Machine-learning estimates (not simulated directly):

α-O4SrU, temperature: 300 K by ML-r²SCAN -> κ_lat 8.4 W/m-K
TbGaO3 (Pm), at 300 K by ML-r²SCAN+U -> κ_lat 7.5 W/m-K